Machine-learning estimates, not calculations

ML-estimated r2SCAN+rVV10 gives the Fe(111)/Ag2BaGeS4(100) interface (remark: this method failed a lab check: work of separation) a work of interfacial separation of 1.65 J m⁻². ML-estimated r2SCAN+rVV10 gives the Ba3As2O8(01-12)/LaRhO3(001) interface a work of interfacial separation of 1.4 J m⁻². ML-estimated r2SCAN+rVV10 predicts that I4/mcm Ta2Ni(101) on I4/mmm In(101) has a work of interfacial separation of 3 J m⁻². ML-estimated r2SCAN+rVV10 gives the Ni2B(101)/RhTe(10-11) interface a work of interfacial separation of 3.02 J m⁻². ML-estimated r2SCAN+rVV10 predicts that I41/a BaMoO4(001) on P-3m1 CaMg2Sb2(0001) has a work of interfacial separation of 0.69 J m⁻². ML-estimated r2SCAN+rVV10 gives the PtSi(100)/Cu2ZnSiTe4(103) interface (remark: this method failed a lab check: work of separation) a work of interfacial separation of 1.23 J m⁻². ML-estimated r2SCAN+rVV10 gives the MnPt(001)/Pd(110) interface a work of interfacial separation of 4.34 J m⁻². ML-estimated r2SCAN+rVV10 gives the MoSi-terminated Mo3Si(001) (A15 type)/NiAl(110) interface (remark: this method has passed no lab check, and failed one on pairs that react) a work of separation (WoS) of 3.52 J m⁻². ML-estimated r2SCAN+rVV10 predicts that Fm-3m Ir(110) on Cmcm HfSi2(010) has a work of interfacial separation of 6.32 J m⁻². ML-estimated r2SCAN+rVV10 gives the CaAgAs(0001)/SrZn2P2(0001) interface a work of interfacial separation of 0.79 J m⁻². ML-estimated r2SCAN+rVV10 gives the Cu(100)/Zn3Mo2O9(101) interface (remark: this method failed a lab check: work of separation) a work of interfacial separation of 0.82 J m⁻². ML-estimated r2SCAN+rVV10 predicts that the WSi2(110)/TiO2(101) (P42/mnm) interface (remark: this method failed a lab check: work of separation) has a work of interfacial separation of 1.82 J m⁻². ML-estimated r2SCAN+rVV10 predicts that the BaBiO3(10-1)/B6As(10-11) interface has a work of interfacial separation of 3.38 J m⁻². ML-estimated r2SCAN+rVV10 predicts that the BeTe(100)/BaWO4(001) interface has a work of interfacial separation of 1.17 J m⁻². ML-estimated r2SCAN+rVV10 predicts that P4/mmm Ba2Nb5O9(001) on Pnnm In4Se3(010) (remark: this method failed a lab check: work of separation) has a work of interfacial separation of 0.58 J m⁻². ML-estimated r2SCAN+rVV10 gives the TaN(10-10) (P-62m)/CuAlS2(101) interface (remark: this method failed a lab check: work of separation) a work of interfacial separation of 2.24 J m⁻².